Approximate values from a learned model for known or invented materials

At the ML-r²SCAN+rVV10 with HSE06 band edges level, a hexagonal potassium bismuthide (10-11)/cubic barium stannate (100) junction shows a valence band lineup (film measured from the substrate) of 2.86 eV.